# ML estimates (not simulated directly)

[ML-r2SCAN] CsGd2CuS4 (Cmcm): effective mass of holes = 1.33 m0
[ML-r2SCAN+rVV10] Cr₆H₁₄ClEuN₁₀O₇ (#2): effective mass of holes = 12.3 m0
[ML-r2SCAN, without spin-orbit coupling, averaged at 300 K, over all directions] Cu₂InBP₄ (#82): avg. mh* = 0.51 m0
[ML-r2SCAN+rVV10] MoSb₂Se (#14): E_f = -0.25 eV per atom
[ML-r2SCAN] ZnB₄S₇ (#5), (110) surface plane: valence band maximum below the vacuum level = 6.11 eV
[ML-r2SCAN with HSE06 band edges] Sr2TeF2 (I4/mmm), O on Te's site, in the growth that favours it most (remark: further charges may be stable): formation energy with the Fermi level at midgap = 1.60 eV
[ML-r2SCAN with HSE06 band edges] Ga₄AsN₃ (#215), N self-interstitial, in the growth that favours it most (remark: further charges may be stable): formation energy with the Fermi level at midgap = 4.02 eV
[ML-r2SCAN] CaThNb₂O₈ (#5): static dielectric constant = 25.1
[ML-r2SCAN] Ag (Fm-3m), dilute Mg solute: solution energy E_sol (elemental solute reference) = -0.55 eV
[ML-r2SCAN+rVV10 with HSE06 band edges] film of cubic ZrO₂(111) on cubic CsF(100): valence-band offset (ZrO₂ minus CsF) = 0.49 eV
[an ML model of the study of a defect (r2SCAN, against HSE06's band edges, with one trapped carrier's self-interaction removed)] CsAgLiGaTe₃ (#9), Ag vacancy (remark: further charges may be stable): ΔEf of the defect at midgap under optimal growth conditions for its formation = -0.01 eV
[ML-r2SCAN] Zr₅Ge₃ (#193): modulus of rigidity = 81 GPa